Learned estimates of DFT results for materials that may not exist (not first-principles results).

ML-r²SCAN run on Ba3AcIrO6 in R-3c, (11-20) surface, from the bulk band edges finished: valence band maximum below the vacuum level = 2.08 eV
ML-r²SCAN run on TiO2 in C2/m, (001) surface, from the bulk band edges finished: valence band maximum below the vacuum level = 7.43 eV
ML-r2SCAN+U run on SrPuO4 in C2/m, (010) surface, from the bulk band edges finished: valence band maximum below the vacuum level = 4.70 eV
ML-r²SCAN run on orthorhombic lanthanum copper oxide(110) surface, from the bulk band edges finished: valence band maximum below the vacuum level = 3.22 eV
ML-r2SCAN+U run on KFe₄Si₃O₁₂(001) surface in P1̄, from the bulk band edges finished: valence band maximum below the vacuum level = 4.28 eV
ML-HSE run on Rb₃H₆TeO₆Br₃(112̄0) surface in R3̄c, from the bulk band edges finished: valence band maximum below the vacuum level = 6.64 eV
ML-HSE run on Ba6ZrTi3O14 in P21, (100) surface, from the bulk band edges finished: valence band maximum below the vacuum level = 5.33 eV
ML-r²SCAN run on KCuMoS₄(100) surface in I4̄, from the bulk band edges finished: valence band maximum below the vacuum level = 5.84 eV
ML-HSE run on CaMnAl₂O₆(100) surface in C2, from the bulk band edges finished: valence band maximum below the vacuum level = 5.16 eV
ML-HSE run on K₃PaNp₂O₉(001) surface in C2, from the bulk band edges finished: valence band maximum below the vacuum level = 4.35 eV
ML-HSE run on SrZnF₄(010) surface in P2₁/c, from the bulk band edges finished: valence band maximum below the vacuum level = 9.16 eV
ML-HSE run on LiSrAgGeS₄(103) surface in I4̄, from the bulk band edges finished: valence band maximum below the vacuum level = 5.84 eV